Estimates, from a fitted model

Columns: ML-estimated volume per atom [Å³]; ML-estimated melting point [kelvins]; ML-estimated tensile modulus [gigapascals]; ML-estimated linear thermal expansion coefficient [10⁻⁶/K]
AlGd₂P₂ = 22.3, 1879, 117, 11.2
Te15Pt3I2 = 30.1, 951, 50, 16.5
DyCu₆Ge₆ = 15.37, 1104, 145, 15.0
NaRbP₂H₂O₇ = 13.18, 801, 41.9, 25.5
Zr₂CuSe₆ = 22.9, 1341, 57, 12.6
TiH13 = 9.63, 122, 10.4, 32.3
Cr₄Na₃H₅O₁₆ = 12.46, 696, 38.4, 25.5
BaO₂₀PPd₂Sb₅ = 13.53, 1354, 121, 7.3
V2Se2O7F2 = 12.90, 873, 75, 17.2
PH₅ZnGe₃O₂S = 15.19, 655, 33.8, 15.3
TiV₂SrO₈ = 14.07, 1563, 100, 6.5
K0.3Na1.7MgSe2O10H4 [P-1] = 11.15, 773, 63, 21.8
TeCl₂Br₂ = 33.0, 441, 14.9, 34.3
Zn₄SiMoS₇Br₂ = 22.3, 1267, 53, 11.9
Si₃Pt₇ = 14.74, 1564, 189, 10.4
Sc5Sn0.9Ge2.1 = 20.8, 2138, 153, 12.1
CaBaPBr = 31.9, 1591, 52, 19.9
SmCoSe3 = 20.7, 1389, 93, 13.7
CeFIr₃O₉Sr₂ = 13.07, 1625, 136, 8.8
HgLi₂O₂ = 12.66, 1091, 61, 19.6
VH₁₄C₅Se₂F₂S₇ = 13.44, 484, 17.0, 24.8
DyH₂NO₅ = 9.99, 822, 63, 19.9
La₃O₄ = 16.88, 2411, 109, 14.1
Y3NbMo2Cl2O12 = 15.13, 1649, 96, 9.2